V2Cu4Si3Te2Se2O6 in P2_1, #4; ML-r2SCAN; hole mass 2.22 m_e
Si20H26Br4F2N8Sb4 in P-1, #2; ML-r2SCAN+rVV10; hole mass 2.24 m_e
KRb3Ga4Te8 in P3; ML-r2SCAN+rVV10; hole mass 1.17 m_e
O8H24N7Cr in C2/m, #12; ML-r2SCAN+rVV10; hole mass 26.6 m_e
Ba3SnP4 in Pnma, #62; ML-r2SCAN+rVV10; hole mass 0.73 m_e
Ba2AuInS4 in P2_1/m, #11; ML-r2SCAN; hole mass 0.87 m_e
RaTe2 in C2/c, #15; an ML model of a calculation of effective masses (r2SCAN on HSE06's structure, without spin-orbit coupling); mean hole mass 0.75 mₑ
SnW2O6 in P4_2/mnm, #136; ML-r2SCAN+U; hole mass 2.17 m_e
Ca3BN3 in P4/mmm; ML-r2SCAN; hole mass 0.84 m_e
Ce2Nd2V3AgO15 in Fd-3m, #227; ML-r2SCAN; hole mass 8.1 m_e
Zn4MnSe5 in I-4, #82; ML-r2SCAN+rVV10; hole mass 0.95 m_e
C13H18N2O2S in P-1; ML-r2SCAN+rVV10; hole mass 10.3 m_e
KGdCuO3 in P2_1/m, #11; ML-r2SCAN+U; hole mass 3.20 m_e
B10H18AuNp2O8 in P21/c; ML-r2SCAN+rVV10; hole mass 16.5 m_e
BaSi6Te4Se9 in C2, #5; ML-r2SCAN+rVV10; hole mass 1.66 m_e
Mg6AsPN2 in I-42m, #121; ML-r2SCAN+rVV10; hole mass 0.80 m_e